Estimates for ideal, clean interfaces

At the ML-predicted r²SCAN+rVV10 level, a Ta₂Se(001)/CuAu(001) stack shows a work of separation per unit area of 1.4 J m-2.
According to ML-predicted r²SCAN+rVV10, a Mo(100)/FePt(101) stack has a work of separation per unit area of 4.2 J m-2.
According to ML-predicted r²SCAN+rVV10, a Pd₃S(001)/LaMg₂(100) stack has a work of separation per unit area of 3.5 J m-2.
According to ML-predicted r²SCAN+rVV10, P6/mmm AlB2(10-11) on P2/c ScNbO4(110) (remark: this method failed a lab check: work of separation) has a work of separation per unit area of 1.4 J m-2.